Surrogate-model predictions for materials that may not exist (not calculations):

| Crystal | Space group | Theory | Remark | Highest optical phonon frequency at Γ [1/cm] |
|---|---|---|---|---|
| V3Si | Pmc2_1 | ML-r²SCAN | without LO-TO splitting | 423 |
| Mg4CuGa | C2/c | ML-r²SCAN | without LO-TO splitting | 285 |
| CuCoP2O7 | C2 | ML-r2SCAN+U | without LO-TO splitting | 1144 |
| Ba3La2Sb4 | Pnma | ML-r2SCAN+rVV10 | without LO-TO splitting | 149 |
| AgPuF6 | R-3 | ML-r²SCAN | without LO-TO splitting | 543 |
| Lu2(CN2)3 | R-3c | ML-r²SCAN | without LO-TO splitting | 2281 |
| TlGeS2 | Pnma | ML-r2SCAN+rVV10 | without LO-TO splitting | 424 |
| ErNbO4 | C2/c | ML-r²SCAN | without LO-TO splitting | 804 |
| La3AlNiNO10 | P2/m | ML-r²SCAN | without LO-TO splitting | 1058 |
| Pb2(SeO4)H2 | C2/c | ML-r²SCAN | without LO-TO splitting | 3340 |
| Ba3CrO6 | Cmc2_1 | ML-r²SCAN | without LO-TO splitting | 896 |
| Ba4Mn3O7(MgO3) | Amm2 | ML-r2SCAN+U | without LO-TO splitting | 685 |